Estimated by a model fitted to DFT

SrCaGe (001)/InP (111)A by estimated r2SCAN+rVV10 → work of separation W_sep 1.32 J m⁻²
Tl(0001) on C(0001) (graphite structure) by estimated r2SCAN+rVV10 (remark: this method failed its lab check) → work of separation W_sep 0.41 J m⁻²
Mo2N (001)/PbS (110) by estimated r2SCAN+rVV10 (remark: this method failed a lab check: work of separation) → work of separation W_sep 1.55 J m⁻²
PaAs2 (001)/VIr3 (110) by estimated r2SCAN+rVV10 → work of separation W_sep 3.55 J m⁻²
Na (100)/Zn2SnO4 (100) [spinel (110)] by estimated r2SCAN+rVV10 (remark: this method failed a lab check: work of separation) → work of separation W_sep 2.03 J m⁻²
rock-salt NbN (100)/TbTe (100) by estimated r2SCAN+rVV10 → work of separation W_sep 1.19 J m⁻²
Fe2B (101)/NaF (100) by estimated r2SCAN+rVV10 (remark: this method failed a lab check: work of separation) → work of separation W_sep 0.62 J m⁻²
P-3m1 BaMg2Sb2(0001) on C2/c Ta2O5(100) by estimated r2SCAN+rVV10 → work of separation W_sep 0.77 J m⁻²
Mo (100)/Ca2Si (100) by estimated r2SCAN+rVV10 (remark: this method failed a lab check: work of separation) → work of separation W_sep 2.48 J m⁻²
Pt (100)/HfSi2 (010) by estimated r2SCAN+rVV10 → work of separation W_sep 5.32 J m⁻²
NaYS2 (0001)/YCuS2 (001) by estimated r2SCAN+rVV10 → work of separation W_sep 0.65 J m⁻²
Pm-3m BaNbO3(100) on Pnma Ru2Si(001) by estimated r2SCAN+rVV10 → work of separation W_sep 2.69 J m⁻²
Mo3Si (110)/ZnSnP2 (110) by estimated r2SCAN+rVV10 (remark: this method failed a lab check: work of separation) → work of separation W_sep 3.13 J m⁻²
LaTe (100)/LaOBr (001) by estimated r2SCAN+rVV10 (remark: this method failed a lab check: work of separation) → work of separation W_sep 0.37 J m⁻²
Ni (100)/Cu2CdSnTe4 (001) by estimated r2SCAN+rVV10 (remark: this method failed a lab check: work of separation) → work of separation W_sep 2.19 J m⁻²
Cmcm TiSi2(021) on F-43m ZrCoBi(110) by estimated r2SCAN+rVV10 (remark: this method failed a lab check: work of separation) → work of separation W_sep 2.35 J m⁻²